These calculated values have been blurred a little, so none is exact

* beta-Ga2O3 in C2/m, Al on Ga's site next to a vacancy of O: approximate HSE06 pair binding energy for neutral defects (energy cost of separating the pair) -0.03 eV
* HfZrO4 in Pc, Ga on Hf's site next to N on O's site, an ordered alloy: approximate HSE06 pair binding energy for (Ga_Hf-N_O)⁺³ formed from Ga_Hf⁻¹ + N_O⁺⁴ (energy cost of separating the pair) 2.39 eV
* hexagonal GaN, interstitial Ga paired with Fe at the Ga position: approximate HSE06 (remark: Fe_Ga–Ga_i(+3) has rearranged away from the named sites) pair binding energy for (Fe_Ga-Ga_i)⁺³ formed from Fe_Ga⁰ + Ga_i⁺³ (energy cost of separating the pair) 1.82 eV
* α-SnO, H at an interstitial site paired with Y at the Sn position: approximate HSE06 pair binding energy for neutral defects (energy cost of separating the pair) 1.61 eV
* fcc Cu, V_Cu-mediated Mo_Cu diffusion: approximate r2SCAN Em (3D) 0.74 eV
* HfO2 in Pca2_1, No. 29, La at the Hf position paired with La at the Hf position: approximate HSE06 (remark: the host may rearrange around La_Hf–La_Hf(+2); the host may rearrange around La_Hf–La_Hf(+1)) charge-state transition level (+1/+2) referenced to the VBM 0.57 eV
* monoclinic ZrO2, C hopping between interstitial positions, q=+4: approximate HSE06 migration barrier height along [0 0 1] 0.94 eV
* alpha-Al2O3 in R-3c, No. 167, Cu at an interstitial site paired with Ga at the Al position: approximate HSE06 pair binding energy for neutral defects (energy cost of separating the pair) 1.37 eV
* wurtzite AlN in P6_3mc, No. 186, Mg at the Al position paired with Ca at the Al position: approximate HSE06 pair binding energy for Fermi energy at the conduction band edge (energy cost of separating the pair) -0.37 eV
* zinc-blende GaAs in F-43m, No. 216, H at an interstitial site paired with Te at the As position: approximate HSE06 pair binding energy for neutral defects (energy cost of separating the pair) 1.57 eV
* C in Fd-3m, S on C's site next to S on C's site: approximate HSE06 pair binding energy for (S_C-S_C)⁻¹ formed from S_C⁻¹ + S_C⁰ (energy cost of separating the pair) 2.47 eV
* alpha-quartz GeO2 in P3_121, No. 152, H at an interstitial site paired with an O monovacancy: approximate HSE06 pair binding energy for (V_O-H_i)⁺¹ formed from V_O⁰ + H_i⁺¹ (energy cost of separating the pair) 0.08 eV